Estimates, from a fitted model

For each compound: ML-estimated thermal conductivity [W/(m K)]; ML-estimated Debye temperature [kelvin]; ML-estimated formation enthalpy [eV per atom]; ML-estimated tensile modulus [GPa]
Ag8Se6Si is 0.247 151 -0.23 33.9
S7Sm2Tc2 is 1.88 326 -1.39 108
As2Ba3S8 is 1.22 228 -1.32 42.6
IrSiSb2 is 11.0 258 -0.36 136
Ca2.88Fe0.09Mn0.03Al1.8Co0.2Si3O12 is 6.0 785 -3.34 247
Gd2.91Pb0.09Fe5O12 is 4.15 488 -2.52 180
C2/c As2Cd3Cl3Cu is 1.00 194 -0.69 40.9
I4/mmm Bi2RhSr is 9.6 170 -0.59 62